According to ML-r²SCAN+rVV10 with HSE06 band edges, the KI(100)/GaAs(110) heterojunction, coincidence cell 2 has a barrier height for holes going from KI to GaAs of -1.33 eV. At the ML-r2SCAN meta-GGA level, the (100) surface of LaGdO3 (Pnma) shows a r2SCAN-calculated hydrogen adsorption energy ΔE_H of 0.48 eV. According to ML-r²SCAN with hybrid band edges, a film of a-Nb0.7Ba0.3O2.05 on 4H-SiC (remark: a learned potential made the glass; this method failed a lab check) has a CBO (barrier for electrons) of -0.11 eV. At the ML-r2SCAN meta-GGA level, EuFMoO4 (P21/c) (at a temperature of 300 K) shows an isotopically pure lattice thermal conductivity of 2.11 W/(m·K). At the ML-r²SCAN+rVV10 level, C12H8N4O14Pr2 (P-1) shows an electron effective mass m* of 9.0 m_e. At the ML-r2SCAN meta-GGA level, the (21-30) surface of SiP2O7 (silicon pyrophosphate) (P63/m) (from the bulk band edges) shows an E_vac − E_VBM of 11.10 eV. At the ML-r²SCAN+rVV10 level, Si-Ba-B-O-N glass (cation ratio Si:Ba:B = 94:4:2, N/(N+O) = 0.45) (remark: a learned potential made the glass) shows a formation energy of -2.01 eV/atom. At the ML-r²SCAN+rVV10 level, AgRb2S4Sb (Pm) shows an electron effective mass m* of 0.49 m_e.